Surrogate-model predictions

crystal & symmetry & system & method & remark & result \\
\hline
4H-carborundum & P6_3mc, no. 186 & complex of a Cr-on-Si substitution and a C self-interstitial (Cr_{Si}–C_{i}) & ML-predicted HSE & shallow levels aren't counted & transition level above valence band (+2/+1) 0.74 eV \\
h-boron nitride & P6_3/mmc, no. 194 & complex of a Cl-on-N substitution and a Mo-on-B substitution (Cl_{N}–Mo_{B}) & surrogate HSE & - & binding energy (positive if they attract) (between neutral defects) 2.72 eV \\
CdTe & F-43m & Sn migration by the interstitial mechanism, zinc-blende, charge +4 & surrogate r²SCAN & - & migration barrier 1.3 eV \\
ordered Hf0.5Zr0.5O2 & Pc, no. 7 & complex of a Mn-on-Hf substitution and a Na-on-Hf substitution (Mn_{Hf}–Na_{Hf}), ordered alloy & surrogate HSE & shallow levels aren't counted & transition level below conduction band (-3/-4) 3.12 eV \\
anatase titanium(IV) oxide & - & complex of the Ti vacancy and a Fe interstitial defect (V_{Ti}–Fe_{i}) & estimated HSE & shallow levels aren't counted & transition level below conduction band (+3/+2) 2.52 eV \\
wurtzite GaN & P63mc & Sr on Ga's site next to Ta on Ga's site & ML-estimated HSE & shallow levels aren't counted & transition level above valence band (+1/0) 3 eV \\
monoclinic hafnium(IV) oxide & P2_1/c, no. 14 & complex of the Hf vacancy and the Hf vacancy (V_{Hf}–V_{Hf}) & ML-predicted HSE & - & binding energy (positive if they attract) (v_Hf(0) + v_Hf(0) → v_Hf–v_Hf(0)) 1.13 eV \\
sapphire (aluminum(III) oxide) & - & complex of a Nb-on-Al substitution and a H interstitial defect (Nb_{Al}–H_{i}) & ML-estimated HSE & shallow levels aren't counted & transition level above valence band (0/-1) 6.12 eV \\
rock-salt magnesium monoxide & Fm-3m, no. 225 & interstitial Cl diffusion, +1 charge state & estimated r²SCAN & - & migration barrier 1.6 eV \\
β-trisilicon tetranitride & P6_3/m, no. 176 & complex of a Sc-on-Si substitution and a Sn-on-Si substitution (Sc_{Si}–Sn_{Si}) & estimated HSE & shallow levels aren't counted & transition level above valence band (-1/-3) 4.59 eV \\
rutile SnO2 & P42/mnm & W on Sn's site next to Zn on Sn's site & ML-predicted HSE & - & binding energy (positive if they attract) (between neutral defects) 4.99 eV \\
monoclinic zirconium(IV) oxide & - & complex of a Si-on-Zr substitution and a Co interstitial defect (Si_{Zr}–Co_{i}) & ML-estimated HSE & shallow levels aren't counted & transition level above valence band (+2/+1) 2.72 eV \\
bulk 2H-moly disulfide & P6_3/mmc, no. 194 & interstitial W diffusion, +3 charge state & ML-estimated r²SCAN & - & migration barrier 1.45 eV \\
wurtzite aluminium nitride & P6_3mc, no. 186 & interstitial Hf diffusion, +4 charge state & ML-predicted r²SCAN & - & migration barrier 1.85 eV \\
bixbyite diindium trioxide & - & complex of a C-on-In substitution and a Sc-on-In substitution (C_{In}–Sc_{In}) & ML-estimated HSE & shallow levels aren't counted & transition level above valence band (+3/+2) 0.12 eV \\
rhombohedral yttrium oxide fluoride & R-3m, no. 166 & interstitial Be diffusion, +2 charge state & surrogate HSE & - & migration barrier 0.94 eV \\
zinc-blende indium monophosphide & F-43m, no. 216 & complex of a K-on-In substitution and a Cr interstitial defect (K_{In}–Cr_{i}) & surrogate HSE & shallow levels aren't counted & transition level above valence band (0/-1) 1.07 eV \\
α-quartz silicon(IV) oxide & - & complex of a Se-on-O substitution and an Y-on-Si substitution (Se_{O}–Y_{Si}) & ML-estimated HSE & shallow levels aren't counted & transition level above valence band (+1/0) 2.58 eV \\
wurtzite ZnO & P63mc & Be on Zn's site next to Ta on Zn's site & ML-predicted HSE & shallow levels aren't counted & transition level above valence band (+2/+1) 2.23 eV \\
cubic gallium monophosphide & - & complex of a Br-on-P substitution and an O-on-P substitution (Br_{P}–O_{P}) & ML-HSE & - & binding energy (positive if they attract) (Br_P(0) + O_P(-1) → Br_P–O_P(-1)) 0.66 eV \\
elemental silicon-I & - & complex of a Cl interstitial defect and a Mn interstitial defect (Cl_{i}–Mn_{i}) & surrogate HSE & - & binding energy (positive if they attract) (Fermi level at the valence band's top) 0.13 eV \\
α-quartz GeO2 & P3121 & Ag on Ge's site next to S on O's site & ML-estimated HSE & shallow levels aren't counted & transition level above valence band (-1/-2) 4.06 eV \\
diamond-cubic germanium & - & complex of Bi at a substitutional site and a vanadium interstitial defect & ML-predicted HSE & - & binding energy (positive if they attract) (Bi_Ge(+1) + vanadium_i(0) → Bi_Ge–vanadium_i(+1)) 0.23 eV \\
wurtzite beryllium monoxide & P6_3mc, no. 186 & interstitial Ti diffusion, +1 charge state & estimated r²SCAN & - & migration barrier 1.51 eV \\
zircon (ZrSiO4) & - & complex of a Fe-on-Si substitution and a Sc-on-Zr substitution (Fe_{Si}–Sc_{Zr}) & estimated HSE & shallow levels aren't counted & transition level below conduction band (+1/0) 6.13 eV \\
indium gallium zinc oxide & P2/m, no. 10 & complex of a Sn-on-In substitution and a K interstitial defect (Sn_{In}–K_{i}), ordered alloy & ML-predicted HSE & - & binding energy (positive if they attract) (Fermi level at the conduction band's bottom) -0.39 eV \\
cubic yttrium sesquioxide & - & complex of a Sn-on-Y substitution and a F interstitial defect (Sn_{Y}–F_{i}) & ML-predicted HSE & - & binding energy (positive if they attract) (between neutral defects) 3.63 eV \\
cubic boron monoarsenide & F-43m, no. 216 & complex of a F-on-As substitution and a Be interstitial defect (F_{As}–Be_{i}) & ML-predicted HSE & - & binding energy (positive if they attract) (Fermi level at the valence band's top) 1.05 eV \\
rhombohedral perovskite lanthanum aluminium oxide & - & complex of a Hf-on-Al substitution and a Li-on-La substitution (Hf_{Al}–Li_{La}) & ML-estimated HSE & shallow levels aren't counted & transition level above valence band (+1/0) 0.51 eV \\
zinc-blende gallium monoarsenide & - & complex of a Nb-on-Ga substitution and an O interstitial defect (Nb_{Ga}–O_{i}) & estimated HSE & shallow levels aren't counted & transition level above valence band (+1/0) 0.66 eV \\
AlAs & F-43m & Au migration by the interstitial mechanism, zinc-blende, charge +1 & ML-r²SCAN & - & migration barrier 0.46 eV \\
beta-gallium sesquioxide & C2/m, no. 12 & complex of a K-on-Ga substitution and an O self-interstitial (K_{Ga}–O_{i}) & ML-predicted HSE & - & binding energy (positive if they attract) (K_Ga(0) + O_i(+1) → K_Ga–O_i(+1)) 1.36 eV \\